Output of a DFT surrogate:

We ran ML-r²SCAN+rVV10 with HSE06 band edges on Cu₃Au(111) on a rock salt-structured BaO(001) substrate and found that its electron Schottky barrier is 1.80 eV.

We ran ML-r²SCAN on the monoclinic RuBaO₄ (011) surface (space group #14) (from the bulk band edges) and found that its ionisation energy is 5.23 eV.

When Cs2PuCl5 (space group Pnma) is calculated with ML-r²SCAN+U, the predicted band-gap energy is 1.79 eV.

When trigonal Zr₄Ca₂CO₁₂ (space group #150) is calculated with ML-HSE, the static dielectric constant ε0 is 18.4.

When the (010) surface of Y3AlSb4 (space group Cmmm) is calculated with ML-r²SCAN, the E_ads(H) from r2SCAN is 0.22 eV.

We ran ML-r²SCAN+rVV10 on W(110) on a Ti-terminated aluminium diboride-structured TiB₂(0001) substrate (remark: this method failed a lab check) and found that its interfacial cleavage energy is 5.87 J m-2.

When Pt₃Sn(111) on a thortveitite-structured Sc₂Si₂O₇(111) substrate is calculated with ML-r²SCAN+rVV10 with HSE06 band edges, the electron Schottky barrier is 2.74 eV.

We ran ML-r²SCAN on orthorhombic GaCoMg (space group #47) and found that its shear elastic modulus is 55 GPa.

When Ti on the Ac site in orthorhombic TiAc₂O₅ (space group #62) is calculated with ML-HSE (remark: further charges may be stable), the transition level ε(0/−1) measured from the VBM is 4.88 eV.

We ran ML-r²SCAN+rVV10 with HSE06 band edges on the LiGa(110)/trigonal La₂O₃(0001) interface (remark: this method failed a lab check) and found that its electron Schottky barrier is 1.86 eV.

We ran ML-r²SCAN with HSE06's shift on amorphous Si71In29 oxide (remark: a learned potential made the glass; this method failed a lab check) and found that its predicted E_Tauc is 4.29 eV.

When orthorhombic Cr₃Y₂O₁₂ (space group #21) is calculated with ML-r²SCAN (remark: without LO-TO splitting), the top zone-centre optical mode is 1021 cm^-1.